{"formula": "Ba2In4GaSi3", "sg": "P-4m2, No. 115", "xc": "ML-r2SCAN", "Debye temperature (ΘD) [K]": 203}
{"formula": "La7Ba3", "sg": "P63mc, No. 186", "xc": "ML-r2SCAN", "Debye temperature (ΘD) [K]": 126}